{"formula": "RbClO4", "sg": "P6_3mc", "case": "neutral Cl vacancy (VCl), Cl-rich limit", "xc": "ML-DFT-r2SCAN", "ΔEf [eV]": 4.89}
{"formula": "Ti24Sb2O53", "sg": "C2", "case": "neutral O vacancy (VO), O-rich limit", "xc": "ML-r2SCAN+U", "ΔEf [eV]": 1.80}
{"formula": "Zn6MoWN8", "sg": "P-3m1", "case": "neutral N vacancy, N-rich", "xc": "ML-DFT-r2SCAN", "ΔEf [eV]": 1.56}
{"formula": "IrPdSn6", "sg": "C2/m", "case": "neutral Ir vacancy (VIr), Ir-rich limit", "xc": "ML-DFT-r2SCAN", "ΔEf [eV]": 2.28}
{"formula": "Sc19Nb13N32", "sg": "R32", "case": "neutral N vacancy (VN), N-rich limit", "xc": "ML-DFT-r2SCAN", "ΔEf [eV]": 2.56}
{"formula": "TiGeBi", "sg": "P4/nmm", "case": "neutral Ti vacancy (VTi), Ti-rich limit", "xc": "ML-DFT-r2SCAN", "ΔEf [eV]": 2.39}
{"formula": "Ba2Se3", "sg": "I41md", "case": "neutral Se vacancy, Se-rich", "xc": "ML-r2SCAN+rVV10", "ΔEf [eV]": 0.68}
{"formula": "TiWAs4", "sg": "Cm", "case": "neutral Ti vacancy, Ti-rich", "xc": "ML-DFT-r2SCAN", "ΔEf [eV]": 4.19}
{"formula": "NbZn15AsS5I6O36", "sg": "P-1", "case": "neutral S vacancy (VS), S-rich limit", "xc": "ML-DFT-r2SCAN", "ΔEf [eV]": 3.81}
{"formula": "ErRe4Si2", "sg": "Pnnm", "case": "neutral Re vacancy (VRe), Re-rich limit", "xc": "ML-DFT-r2SCAN", "ΔEf [eV]": 2.56}
{"formula": "HfB35N19", "sg": "Cm", "case": "neutral N vacancy (VN), N-rich limit", "xc": "ML-DFT-r2SCAN", "ΔEf [eV]": 5.30}
{"formula": "ZnY3CuAu3Si4", "sg": "Cmcm", "case": "neutral Cu vacancy (VCu), Cu-rich limit", "xc": "ML-DFT-r2SCAN", "ΔEf [eV]": 1.21}
{"formula": "Te2Se", "sg": "P6_3mc", "case": "neutral Te vacancy (VTe), Te-rich limit", "xc": "ML-r2SCAN+rVV10", "ΔEf [eV]": 0.93}
{"formula": "Mo3Al2C", "sg": "P4132", "case": "neutral C vacancy, C-rich", "xc": "ML-DFT-r2SCAN", "ΔEf [eV]": 0.46}
{"formula": "Nd5CdTe4", "sg": "I4/m", "case": "neutral Nd vacancy (VNd), Nd-rich limit", "xc": "ML-DFT-r2SCAN", "ΔEf [eV]": 1.97}
{"formula": "GaIrSe3", "sg": "Pnma", "case": "neutral Se vacancy (VSe), Se-rich limit", "xc": "ML-r2SCAN+rVV10", "ΔEf [eV]": 2.73}
{"formula": "Ti3C", "sg": "R-3m", "case": "neutral C vacancy (VC), C-rich limit", "xc": "ML-DFT-r2SCAN", "ΔEf [eV]": 2.69}
{"formula": "ordered In0.875Al0.125Sb", "sg": "F-43m", "case": "neutral Al vacancy (VAl), Al-rich limit", "xc": "ML-DFT-r2SCAN", "ΔEf [eV]": 2.41}
{"formula": "ordered Ta0.5Nb0.5C", "sg": "P4/mmm", "case": "neutral C vacancy (VC), C-rich limit", "xc": "ML-DFT-r2SCAN", "ΔEf [eV]": 0.10}
{"formula": "MnZrHf3C5", "sg": "Cm", "case": "neutral C vacancy (VC), C-rich limit", "xc": "ML-DFT-r2SCAN", "ΔEf [eV]": 0.46}
{"formula": "Sr8Mg8O23", "sg": "I4mm", "case": "neutral Sr vacancy (VSr), Sr-rich limit", "xc": "ML-r2SCAN+U", "ΔEf [eV]": 7.96}
{"formula": "rock-salt TmSb", "case": "neutral Tm vacancy (VTm), Tm-rich limit", "xc": "ML-DFT-r2SCAN", "ΔEf [eV]": 4.90}
{"formula": "Na2ThMoO6", "sg": "Pna2_1", "case": "neutral O vacancy (VO), O-rich limit", "xc": "ML-DFT-r2SCAN", "ΔEf [eV]": 4.65}
{"formula": "Cu4Si2Ni2Mo3O18", "sg": "C2/c", "case": "neutral Ni vacancy (VNi), Ni-rich limit", "xc": "ML-DFT-r2SCAN", "ΔEf [eV]": 1.72}